Neither calculated nor measured, every value below is a machine-learned model's estimate of what the named method would find. Some random noise has been added.

The estimated HSE06 number for the overall cluster binding energy (all species neutral, positive when more stable than the fully separated parts) of a complex of one vacancy and two Ga and one Mg on adjoining lattice sites in silicon is 4.8 eV.
According to estimated HSE06, the interstitial trapping energy for a dopant-vacancy complex of composition Ga2V in germanium with an extra Ag atom between lattice sites attached (remark: all defects neutral) equals 3.42 eV.
If estimated HSE06 is used for the first-neighbour pair formed by substitutional Ag on the Ge site and the Re-on-Si substitution in SiGe, ordered as zinc blende (the real alloy is random), the resulting complex binding energy (sum of the two neutral formation energies minus that of the neutral pair) is 1.0 eV.
The estimated HSE06 prediction for the total binding energy (energy released on assembling the neutral cluster from isolated neutral defects) of the ZnSnV complex in germanium is 2.1 eV.
Density functional theory with estimated HSE06 puts the binding energy (separated minus paired, all defects neutral) for Na on the Ge sublattice paired with the Mg-on-Si substitution at nearest-neighbour distance in SiGe, ordered as zinc blende (the real alloy is random) at about 1.7 eV.
Q: What is the estimated HSE06 capture energy (drop in energy on adding one neutral interstitial to the neutral cluster) for silicon containing one O atom in an interstitial position attached to a cluster of two Bi substituted next to a vacancy? A: 2.1 eV.
Next is a vacancy with two In and two Se on neighbouring lattice sites in Ge (remark: all defects neutral), where estimated HSE06 puts the overall binding energy at 6.4 eV.
For a system consisting of a pair of adjacent defects in SiGe, ordered as zinc blende (the real alloy is random) comprising substitutional Au on the Ge site and the F-on-Ge substitution, the estimated HSE06 defect binding energy (pair and separate parts all uncharged, positive means bound) is 1.78 eV.
Method: estimated HSE06; property: neutral-pair binding energy (positive when the pair is more stable than its separate neutral parts); structure: a complex of substitutional Pt on the Ge site and the S_i defect at nearest-neighbour separation in SiGe (F-43m); value: 0.4 eV.
Estimated HSE06 predicts the pair binding energy (energy of the isolated neutral defects minus that of the neutral pair) for a pair of adjacent defects in Si comprising Hf on a host lattice site and a single C interstitial to be 2.18 eV.
Within estimated HSE06, the binding energy (neutral pair relative to its separate neutral parts, positive if bound) for substitutional Se on the Si site next to the Zn_i defect in Si (Fd-3m) comes to 1.2 eV.
System: a complex of one C atom in an interstitial position and Si on the Ge sublattice at nearest-neighbour separation in germanium (remark: all defects neutral); functional: estimated HSE06; defect-defect binding energy: 1.15 eV.
In estimated HSE06, the complex binding energy (sum of the two neutral formation energies minus that of the neutral pair) associated with a complex of one Co atom in an interstitial position and Se on a host lattice site at nearest-neighbour separation in Ge is 0.8 eV.
Estimated HSE06 predicts the complex binding energy (sum of the two neutral formation energies minus that of the neutral pair) for one Ta atom in an interstitial position and an extra H atom between lattice sites side by side in silicon to be about 1.4 eV.
